These calculated values have been blurred a little, so none is exact.

Approximate r2SCAN E_seg (relative to bulk GaN) for Sn in place of Al or Ga at the interface of Al0.25Ga0.75N on GaN(0001) (2.85×10¹⁴ per cm²): 0.09 eV.
What does approximate r2SCAN give for the 3D migration barrier of vacancy-assisted diffusion of substitutional Sn on Au sites in Au? 0.7 eV.
In approximate HSE06, the binding energy of the complex (positive = bound) for neutral defects associated with a complex of a substitutional S impurity at the As site and the Ga vacancy (S(As)–V(Ga)) in CuAu-I ordered In0.5Ga0.5As (#115, ordered alloy) (remark: S_As–v_Ga(0) may not be converged; v_Ga can rearrange into a lower defect) is about 1.80 eV.
What does approximate HSE06 give for the binding energy of the complex (positive = bound) for neutral defects of a complex of a substitutional Fe impurity at the Ga site and a substitutional Mg impurity at the Ga site (Fe(Ga)–Mg(Ga)) in beta-Ga2O3 (#12)? 0.3 eV.
